Estimates, from a fitted model

Columns: ML-estimated second-order elastic constant C11 [GPa]; ML-estimated thermal conductivity [W m⁻¹ K⁻¹]; ML-estimated enthalpy of formation [eV/atom]; ML-estimated highest phonon frequency [cm⁻¹]; ML-estimated Debye temperature θ_D [K]
Ga0.97B0.03 | 89 37 -0.04 412 292
aluminum germanide (Al₃Ge) | 118 67 -0.06 300 381
Ga₃Al₈Ca₃Sb₉As₄ | 86 2.6 -0.49 376 267
europium strontium oxide (Eu₀.₈₇₆Sr₀.₁₂₄O) | 177 2.0 -3.15 296 343
Ag0.94Au0.06 | 133 320 0.00 173 223
copper nickel antimonide (Cu₂NiSb) | 165 45 -0.11 225 267
cerium neodymium oxide (Ce₀.₂₆Nd₀.₇₄O₁.₈₅) (No. 225) | 261 3.4 -3.64 611 405
CrPtRu | 412 36 -0.12 239 425
intermetallic Pt₀.₈Cd₀.₂ | 297 42 -0.17 189 237
Ge₀.₉₅Ti₀.₀₅O₂ | 155 13 -1.99 945 498
silver cadmium bromide (AgCdBr₃) | 40.2 0.45 -0.85 176 139
lithium lanthanum oxide (LiLaO₂) | 162 2.9 -3.13 564 406
intermetallic Al₃.₃₁Pt₀.₆₉ (No. 221) | 204 28 -0.48 386 404
VGaO4 | 223 3.9 -2.29 990 514
SiTiV | 205 24 -0.66 424 515
intermetallic Fe₀.₈₇Ni₀.₁₃ | 196 64 0.00 313 426
ytterbium titanium sulfide (Yb₂Ti₂S₇) | 125 1.1 -1.78 386 303
gallium boride (Ga₃B₂) | 205 46 0.02 662 417
intermetallic Re₀.₉₅W₀.₀₅ | 594 37 -0.03 155 401
rhenium gadolinium boride (Re₀.₃Gd₀.₇B₂) (No. 194) | 376 15 -0.63 838 548
RhPO4 | 238 12 -1.79 1096 485
intermetallic Y₁₀Ir₀.₅Cd₃.₅ | 81 1.6 -0.29 166 224
terbium cobalt magnesium carbide (TbCo₂Mg₂C) | 178 6.1 -0.26 575 364
Mo3Sb6.2Sn0.8 | 178 3.4 -0.11 271 273